Estimates, from a fitted model

compound | ML-estimated heat of formation [eV/atom]
ZrCs2H6 -0.42
PbCa -0.61
Al3Fe2Ge3 -0.22
FeRbI4 -0.82
Na3La2H6I9O21 -1.11
Pr2Se2S -2.30
Co2ZnAl -0.32
Cd2Gd -0.39
Ru2VSi -0.58
Ce5Sb3 -1.06
InPdSe (space group P2_13, #198) -0.54
Pt8Ga21 -0.50
TmNa 0.08
NaK2O2 -1.30
AlGeS -0.81
VGe2 (vanadium digermanide) -0.17